compound; symmetry; case; functional; enthalpy of solution from the pure element [eV]
tin; P6₃/mmc; dilute-limit Ir incorporation; ML-DFT (r2SCAN); 0.92
Au; Fm-3m; dilute Sn solute; ML-DFT (r2SCAN); 0.10
bcc tungsten; -; dilute-limit Ni incorporation; ML-DFT (r2SCAN); 1.28
Rh; Fm-3m; dilute V solute; ML-DFT (r2SCAN); -1.73
antimony; R3̄m; dilute-limit Y incorporation; ML-r2SCAN+rVV10; -1.10
calcium; P6₃/mmc; dilute-limit Mg incorporation; ML-DFT (r2SCAN); 0.13
iron; Fm3̄m; dilute-limit Y incorporation; ML-DFT (r2SCAN); 2.42
face-centered cubic elemental silver; -; dilute-limit Ru incorporation; ML-DFT (r2SCAN); 2.03
indium; I4/mmm; dilute-limit Zr incorporation; ML-DFT (r2SCAN); -0.50
La; P63/mmc; dilute Pd solute; ML-DFT (r2SCAN); -0.85
fcc magnesium metal; -; dilute-limit Te incorporation; ML-DFT (r2SCAN); -0.23
bismuth; R3̄m; dilute-limit Si incorporation; ML-r2SCAN+rVV10; 1.23
Cr; Im-3m; dilute Au solute; ML-DFT (r2SCAN); 1.01
ω-hafnium; -; dilute-limit S incorporation; ML-DFT (r2SCAN); -0.55
Cu; Fm-3m; dilute Cr solute; ML-DFT (r2SCAN); 0.62